Compound; Symmetry; Functional; Electron-phonon resistivity at 300 K [μΩ·cm]
Ag₃CoTi₄S₈; Pmma, No. 51; ML-r²SCAN; 115
Ca₁₂N; P3̄m1, No. 164; ML-r²SCAN; 19.5
Pr₃P₂S; P3̄m1, No. 164; ML-r²SCAN; 18.4
ordered Ta₀.₅Nb₀.₅S₂; P6̄m2, No. 187; ML-r²SCAN; 135
Ag₃Zn₆Be₁₅Ti₈Lu₄; P3̄m1, No. 164; ML-GGA-PBEsol; 63
Al₃Mg₃Sr₂Ge₁₂N₁₂; P4/mmm, No. 123; ML-r²SCAN; 41.7
Cu₃Sc₉C₂N; Cmcm, No. 63; ML-GGA-PBEsol; 138
W₄Mo₄Ga₃VTaSc₃; F4̄3m, No. 216; ML-r²SCAN; 68
Ag₃Ge₂; P6̄m2, No. 187; ML-GGA-PBEsol; 14.2
Pu₂BaN₃; I4/mmm, No. 139; ML-r²SCAN; 101
W₁₄Ir₃VNbTa; Pmc2₁, No. 26; ML-r²SCAN; 13.0
Mg8Co3Ge9; C2/m; ML-r²SCAN; 55
Al₂Ni₄Ti₃; P4mm, No. 99; ML-r²SCAN; 60
Zn₆Cu₅Ni; Immm, No. 71; ML-PBEsol with spin–orbit coupling; 5.1
Al₃GaSr; I4mm, No. 107; ML-r²SCAN; 19.2
CdCaPd2Sb2; P-3m1; ML-r²SCAN; 31.4
PbCeN; P4/nmm; ML-r²SCAN; 44.4
Al₄Hf₆B₂Te₂O₇; Pmma, No. 51; ML-r²SCAN; 28.2
Ga₃Pd₄CaSr₂; P4̄m2, No. 115; ML-PBEsol with spin–orbit coupling; 34.5
Sc3AuN; Pm-3m; ML-r²SCAN; 43.1
In₃Nb₂; Cmcm, No. 63; ML-r²SCAN; 53
Al₂Fe₅SiB₂; P4/mbm, No. 127; ML-r²SCAN; 50
MnCa; Pm3̄m, No. 221; ML-r²SCAN; 27.8
NiRhCu; P21/m; ML-r²SCAN; 9.3